compound	space group	system	theory	result
Li2CdGeS4	Pna21, orthorhombic	-	ML-DFT-HSE06	predicted bandgap energy 3.68 eV
magnesium metatitanate	R-3, rhombohedral	(0001) surface, from the bulk band edges	ML-DFT-r2SCAN	ionisation energy 5.96 eV